Estimated by a model fitted to DFT

{"compound": "α-quartz SiO2", "system": "nearest-neighbour configuration of the V_Si defect and Al substituting for Si", "method": "ML-estimated HSE06", "remark": "shallow levels aren't counted", "energy of the -2/-3 transition above the valence band top [eV]": 5.5}
{"compound": "monoclinic HfO2", "system": "1NN complex of a single O interstitial with a single Hf vacancy", "method": "ML-predicted HSE06", "pair binding energy (v_Hf(-2) + O_i(0) → v_Hf–O_i(-2)) [eV]": 2.07}
{"compound": "Au", "space_group": "Fm-3m", "system": "Nb_Au-V_Au pair, fcc", "method": "ML-estimated r2SCAN", "kinetic barrier to long-range diffusion [eV]": 1}
{"compound": "SiC", "space_group": "F-43m", "system": "Ta_Si–V_Si pair in charge state +2, 3C", "method": "surrogate HSE06", "migration barrier [eV]": 6.03}
{"compound": "β-Ga2O3", "system": "N_O-O_i complex", "method": "ML-estimated HSE06", "defect-pair binding energy for N_O(+1) + O_i(+1) → N_O–O_i(+2) [eV]": 1.64}
{"compound": "bixbyite In2O3", "system": "1NN complex of one Ni atom in an interstitial position with the Sn_In substitutional defect", "method": "ML-estimated HSE06", "pair binding energy for a Fermi level at the conduction band's bottom [eV]": 0.05}
{"compound": "cuprite Cu2O", "system": "N interstitial beside C substituting for O", "method": "surrogate HSE06", "binding energy (positive if they attract) (C_O(0) + N_i(+2) → C_O–N_i(+2)) [eV]": 2.58}
{"compound": "ZrO2", "system": "interstitially diffusing Si [+2], tetragonal", "method": "surrogate HSE06", "kinetic barrier to long-range diffusion [eV]": 1.81}
{"compound": "bixbyite Sc2O3", "system": "interstitial Cr paired with a N interstitial", "method": "estimated HSE06", "reaction energy gain for Cr_i(+3) + N_i(+1) → Cr_i–N_i(+4) [eV]": -0.38}
{"compound": "bulk hexagonal BN", "system": "first-neighbour pair formed by the In-on-B substitution and the C-on-N substitution", "method": "ML-HSE06", "remark": "shallow levels aren't counted", "0/-1 charge-state transition energy above the VBM [eV]": 2.58}
{"compound": "α-Al2O3", "system": "nearest-neighbor pair of an extra, interstitial Ni atom and S substituting for O", "method": "ML-HSE06", "fixed-charge binding energy for S_O(0) + Ni_i(-1) → S_O–Ni_i(-1) [eV]": 0.62}
{"compound": "anatase TiO2", "system": "1NN complex of the Mg-on-Ti substitution with the Si-on-Ti substitution", "method": "estimated HSE06", "pair binding energy (Mg_Ti(-2) + Si_Ti(0) → Mg_Ti–Si_Ti(-2)) [eV]": 0.18}
{"compound": "zinc-blende BAs", "system": "Sr_B–V_B pair, q = -4", "method": "surrogate r2SCAN", "long-range migration barrier [eV]": 3.81}
{"compound": "α-quartz GeO2", "space_group": "P3121", "system": "single N atom replacing O with Li at an interstitial site as its nearest neighbour", "method": "surrogate HSE06", "binding energy (positive if they attract) (N_O(+1) + Li_i(+1) → N_O–Li_i(+2)) [eV]": -0.87}
{"compound": "hexagonal aluminum nitride (AlN)", "space_group": "P6_3mc", "system": "migration of the vanadium interstitial, wurtzite, net charge 0", "method": "ML-estimated DFT (r2SCAN)", "migration barrier [eV]": 2.03}
{"compound": "wurtzite GaN", "system": "missing Ga atom paired with a Cl atom at an interstitial site", "method": "surrogate HSE06", "binding energy (positive if they attract) (Fermi level at the valence band's top) [eV]": 2.33}